Machine-learning estimates, not calculations

With estimated r2SCAN+rVV10, we obtain for Cu3Au(111) on TiSi-ended Ti5Si3(0001) (Mn5Si3 structure) (remark: this method has passed no lab check, and failed one on pairs that react) a work of separation of 2.84 J/m^2.

Calculations on P4/mmm FePt(101) on Fm-3m SrTe(100) with estimated r2SCAN+rVV10 (remark: this method failed a lab check: work of separation) yield a work of separation of 1.2 J/m^2.

Calculations on hexagonal Ta₃AlC₂(0001) grown on orthorhombic Sr₂Sn(100) with estimated r2SCAN+rVV10 (remark: this method failed a lab check: work of separation) yield a work of separation of 1.73 J/m^2.

Calculations on α-V₃S(110) grown on orthorhombic AlO₂H(100) with estimated r2SCAN+rVV10 (remark: this method failed a lab check: work of separation) yield a work of separation of 0.79 J/m^2.

Calculations on K(110) on ZrSiO4(101) (zircon structure) with estimated r2SCAN+rVV10 (remark: this method failed a lab check: a work of adhesion's change between two substrates) yield a work of separation of 0.89 J/m^2.

Calculations on monoclinic hafnium trisulfide (001) grown on NaCl-type terbium nitride (100) with estimated r2SCAN+rVV10 yield a work of separation of 0.86 J/m^2.

Calculations on triclinic HZO(001) [baddeleyite (001)] grown on orthorhombic iron disilicide (010) with estimated r2SCAN+rVV10 yield a work of separation of 1.25 J/m^2.

With estimated r2SCAN+rVV10, we obtain for Fd-3m LuIr2(110) on Pm-3m YbHg(110) a work of separation of 3.12 J/m^2.

Calculations on osmium(0001) on top of TiSi-ended pentatitanium trisilicide (0001) with estimated r2SCAN+rVV10 (remark: this method has passed no lab check, and failed one on pairs that react) yield a work of separation of 5.28 J/m^2.

With estimated r2SCAN+rVV10, we obtain for monoclinic ditellurium pentoxide (001) grown on cubic beryllium sulfide (110) a work of separation of 1.18 J/m^2.

With estimated r2SCAN+rVV10, we obtain for orthorhombic titanium monosilicide (210) grown on cubic boron arsenide (110) (remark: this method failed a lab check: work of separation) a work of separation of 1.93 J/m^2.

With estimated r2SCAN+rVV10, we obtain for tetragonal neodymium oxybromide (001) grown on cubic sodium chloride (100) a work of separation of 0.3 J/m^2.

Calculations on Fm-3m MnSe(100) on P-4m2 InGaSb2(100) [zincblende (110)] with estimated r2SCAN+rVV10 yield a work of separation of 0.49 J/m^2.

With estimated r2SCAN+rVV10, we obtain for hexagonal CaAgAs(10-10) grown on trigonal Mg₃Nb₆O₁₁(11-20) a work of separation of 1.6 J/m^2.

Calculations on P4/nmm BiOBr(001) on P4/nmm CaHI(001) with estimated r2SCAN+rVV10 yield a work of separation of 0.33 J/m^2.

With estimated r2SCAN+rVV10, we obtain for orthorhombic zinc orthostannate (101) [spinel (111)] grown on orthorhombic lanthanum yttrium oxide (110) a work of separation of 1.96 J/m^2.

Calculations on orthorhombic strontium zirconate (010) grown on tetragonal copper(I) sulfide (101) with estimated r2SCAN+rVV10 yield a work of separation of 0.91 J/m^2.

Calculations on Fm-3m Co2FeAl(110) on P4/nmm PrOCl(001) with estimated r2SCAN+rVV10 (remark: this method failed a lab check: work of separation) yield a work of separation of 0.47 J/m^2.

Calculations on cubic V₃Sb(110) grown on cubic nickel monoaluminide (110) with estimated r2SCAN+rVV10 yield a work of separation of 4.35 J/m^2.

Calculations on P6/mmm LaCu2(0001) on P-6m2 WN(0001) with estimated r2SCAN+rVV10 yield a work of separation of 4.71 J/m^2.

With estimated r2SCAN+rVV10, we obtain for cubic strontium fluoride (111) grown on cubic zinc selenide (111)B a work of separation of 0.54 J/m^2.

With estimated r2SCAN+rVV10, we obtain for AgMg(110) on top of barium fluoride (111) (remark: this method failed a lab check: a work of adhesion's change between two substrates) a work of separation of 0.49 J/m^2.

Calculations on fcc copper(100) grown on orthorhombic yttrium monosilicide (111) with estimated r2SCAN+rVV10 yield a work of separation of 2.42 J/m^2.

With estimated r2SCAN+rVV10, we obtain for P42/nmc HgI2(001) on Fdd2 PdF4(010) a work of separation of 0.4 J/m^2.